Compound & Symmetry & Method & mh [m_0] \\
\hline
monoclinic C15H8F3PO2 & Cc & ML-r2SCAN+rVV10 & 10 \\
monoclinic TlBrF2 & C2/m & ML-r2SCAN+rVV10 & 2.4 \\
monoclinic Sn15Os3O14 & Cm & ML-r2SCAN+U & 3 \\
Ca7(HAsO4)4(AsO4)2 & P-1 & ML-r²SCAN & 21 \\
Ta2Nb3Tc5O20 & I41md & ML-r²SCAN & 3.1 \\
trigonal InZrNbO6 & P-31c & ML-r²SCAN & 2.8 \\
cubic Fr2PdBr6 & Fm-3m & ML-r2SCAN+rVV10 & 2.3 \\
rhombohedral Rb2SiTe3O12 & R-3m & ML-r²SCAN & 3.1 \\
monoclinic Eu3Mg2Ti2InO12 & C2 & ML-r2SCAN+U & 8 \\
TlSrScF6 & C2/c & ML-r²SCAN & 2.6 \\
CaNiSnO(AsO4)2 & Pnma & ML-r2SCAN+U & 5 \\
orthorhombic Na2TiCl4 & Pbam & ML-r2SCAN+U+rVV10 & 15 \\
orthorhombic La3BSe6 & Cmc21 & ML-r2SCAN+rVV10 & 1.1 \\
orthorhombic In3CrF6 & Pmn21 & ML-r2SCAN+U & 1.1 \\
orthorhombic Ca2BN2I & Pnma & ML-r²SCAN & 2.6 \\
monoclinic Pu2NBr3 & C2/m & ML-r2SCAN+rVV10 & 13 \\
trigonal CeZrPa4H4O12 & P-3m1 & ML-r2SCAN+rVV10 & 2.5 \\
tetragonal Ti3Si3Ru2O16 & I-4 & ML-r²SCAN & 6 \\
Ca16H14O10 & Cmc21 & ML-r2SCAN+rVV10 & 5 \\
monoclinic Si6H9ClN2O2 & C2/c & ML-r2SCAN+rVV10 & 4 \\
triclinic Ba3Sr2Bi3 & P-1 & ML-r2SCAN+rVV10 & 2.4 \\
Te22H38N2O6S2 & P-1 & ML-r2SCAN+rVV10 & 1.0 \\
rhombohedral Nb2FeOsSb2 & R3m & ML-r²SCAN & 0.9 \\
Sr2Cu2IClO9 & P-1 & ML-r²SCAN & 8 \\